Surrogate-model predictions

Compound & Space group & System & Theory & Migration barrier [eV] \\
\hline
hafnium oxide HfO$_{2}$ & Pca2$_{1}$ & vacancy-assisted diffusion of substitutional Se on O sites, polar orthorhombic, charge state -2 & surrogate DFT-HSE06 & 3.38 \\
zinc telluride ZnTe & F$\bar{4}$3m & vacancy-assisted diffusion of substitutional C on Te sites, zinc-blende, charge state +2 & ML-DFT-r2SCAN & 1.58 \\
HfSiO$_{4}$ & I4$_{1}$/amd & S hopping between interstitial positions, zircon-type, charge state 0 & surrogate DFT-r2SCAN & 0.43 \\
beryllium oxide BeO & P6$_{3}$mc & Ta hopping between interstitial positions, wurtzite, charge state +1 & estimated DFT-HSE06 & 1.57 \\
GaN & P63mc & Mn migration by the interstitial mechanism, wurtzite, charge +3 & ML-estimated DFT-HSE06 & 1.37 \\
SiC & P63mc & Cr migration by the vacancy mechanism, 4H, on C's site, paired with a vacancy of C, charge +2 & ML-estimated DFT-HSE06 & 5.7 \\
TaN & P-6m2 & B migration by the vacancy mechanism, WC-type, on N's site, paired with a vacancy of N & ML-estimated DFT-r2SCAN & 4.44 \\
Pt & Fm-3m & Ga migration by the vacancy mechanism, fcc, on Pt's site, paired with a vacancy of Pt & surrogate DFT-r2SCAN & 1.23 \\
LaAlO3 & R-3c & W migration by the interstitial mechanism, rhombohedral, charge +3 & estimated DFT-HSE06 & 2.15 \\
NiSi2 & Fm-3m & Ge migration by the vacancy mechanism, fluorite-type, on Si's site, paired with a vacancy of Si & surrogate DFT-r2SCAN & 1.78 \\
SiGe & F$\bar{4}$3m & Ru hopping between interstitial positions, ordered zinc-blende, charge state +1 & ML-DFT-HSE06 & 0.89 \\
titanium oxide TiO$_{2}$ & I4$_{1}$/amd & vacancy-assisted diffusion of substitutional Mo on Ti sites, anatase, charge state -2 & ML-DFT-r2SCAN & 2.64 \\
indium gallium zinc oxide InGaZnO$_{4}$ & P2/m & I hopping between interstitial positions, ordered crystalline, charge state -1 & ML-DFT-HSE06 & 0.92 \\
aluminum oxide Al$_{2}$O$_{3}$ & R$\bar{3}$c & Ni hopping between interstitial positions, corundum, charge state +3 & ML-DFT-r2SCAN & 3.33 \\
YOF & R$\bar{3}$m & As hopping between interstitial positions, rhombohedral, charge state +1 & ML-DFT-r2SCAN & 1.55 \\
Cu2O & Pn-3m & Be migration by the interstitial mechanism, cuprite, charge +2 & ML-predicted DFT-r2SCAN & 0.5 \\